ML-HSE06 hybrid DFT predicts that Bi on the Sr site in orthorhombic Cs2SrHgBi2 [Pmc21] (remark: further charges may be stable) has a (0/1+) level relative to the valence band maximum of 0.4 eV. ML-HSE06 hybrid DFT predicts that an As self-interstitial in monoclinic InAl2As3 [Cc] (remark: further charges may be stable) has a (0/1+) level relative to the valence band maximum of 0.8 eV. ML-DD-RSH-CAM predicts that a Ce-on-Pd substitution in orthorhombic Nb2Pd3Se8 [Pbam] (remark: further charges may be stable) has a (0/1+) level relative to the valence band maximum of 0.8 eV. ML-HSE06 hybrid DFT predicts that a Dy-on-Zn substitution in monoclinic ZnSiAsP [Cc] (remark: further charges may be stable; 4f levels left out) has a (0/1+) level relative to the valence band maximum of 1.7 eV.